Pa₂La₃Na₉Rb₆O₁₇ in P3m1 by ML-r2SCAN meta-GGA -> electronic permittivity 3.19
TiMgSiO₅ in Cc by ML-HSE06 hybrid DFT -> electronic permittivity 3.66
Cs₂PdFeC₆N₆ in Fm3̄m by ML-HSE06 hybrid DFT -> electronic permittivity 2.93
Ba3Mg3Te2O4 in C2/c by ML-HSE06 hybrid DFT -> electronic permittivity 4.40
TlCa2Mo2ReO12 in Imm2 by ML-HSE06 hybrid DFT -> electronic permittivity 3.41
Ca₈Ge₁₅OsO₄₀ in Aem2 by ML-HSE06 hybrid DFT -> electronic permittivity 3.57
Fr₂PO₃H in Pnma by ML-r2SCAN meta-GGA -> electronic permittivity 2.65
SnAg₄Se₄ in P4̄2₁c by ML-r2SCAN and r2SCAN+rVV10 -> electronic permittivity 9.9
ordered Mg₀.₂₅Zn₀.₇₅S in I4̄2m by ML-r2SCAN meta-GGA -> electronic permittivity 4.96
Sr3Fe3TaSi2O14 in P321 by ML-r2SCAN+U and HSE06 -> electronic permittivity 3.46
AmLa₇CsO₁₄ in Cmcm by ML-r2SCAN meta-GGA -> electronic permittivity 4.31
LaTlW2S7 in Pmc21 by ML-HSE06 hybrid DFT -> electronic permittivity 7.85
ScI₄ in P1̄ by ML-r2SCAN meta-GGA -> electronic permittivity by r2SCAN 4.73
SnBa₂S₄ in P2₁/c by ML-r2SCAN meta-GGA -> electronic permittivity by r2SCAN 4.94
MoBaO₄ in I4₁/a by ML-r2SCAN meta-GGA -> electronic permittivity by r2SCAN 3.38
CaTiO₂ in Pna2₁ by ML-HSE06 hybrid DFT -> electronic permittivity 5.40
Y6Fe2GeS14 in P3 by ML-r2SCAN meta-GGA -> electronic permittivity 7.66
VNaF₃ in Pm3̄m by ML-r2SCAN+U and HSE06 -> electronic permittivity 2.21
AsPO₅ in P2₁2₁2₁ by ML-HSE06 hybrid DFT -> electronic permittivity 2.99
Na₂VO₆As in C2/m by ML-HSE06 hybrid DFT -> electronic permittivity 2.90
Ag₄Li₂As₃P₃S₁₈ in P2₁ by ML-r2SCAN meta-GGA -> electronic permittivity 5.72
MoHoO₄F in C2/c by ML-r2SCAN meta-GGA -> electronic permittivity 3.32
Mn3Pr7O13I in F-43c by ML-r2SCAN+U and HSE06 -> electronic permittivity 4.04
Hf2GePoO6 in R3m by ML-HSE06 hybrid DFT -> electronic permittivity 5.52
Zn₃MgLiP₃ in Ia3̄ by ML-HSE06 hybrid DFT -> electronic permittivity 9.3
SbPS₃ in Ima2 by ML-r2SCAN and r2SCAN+rVV10 -> electronic permittivity 6.56
RhRb₂Cs₂O₄ in C2/m by ML-r2SCAN and HSE06 -> electronic permittivity 3.53
RhSmSr₃O₆ in R3̄c by ML-r2SCAN meta-GGA -> electronic permittivity 4.49
Pb₃GeS₄ in I4/mmm by ML-r2SCAN meta-GGA -> electronic permittivity by r2SCAN 18.2
Zr₂H₅CdN₃O₅Se in P1̄ by ML-HSE06 hybrid DFT -> electronic permittivity 3.51
Na2BaTaO3F3 in I4mm by ML-r2SCAN meta-GGA -> electronic permittivity by r2SCAN 2.79
Ti₂CrFe₂O₈ in Pc by ML-r2SCAN and HSE06 -> electronic permittivity 5.84